Surrogate-model predictions

According to ML-predicted r2SCAN, Mn on interstitial sites, q = 0 in SiC (4H) has a migration barrier of 2.42 eV.